Estimated by a model fitted to DFT

According to ML-predicted r2SCAN+rVV10, Pnma Ni2Ge(100) on Pnma TiSi(110) has a W_sep of 3.09 J/m2.
According to ML-predicted r2SCAN+rVV10, Fm-3m Au(110) on Pm-3m TiRe(100) has a W_sep of 3.94 J/m2.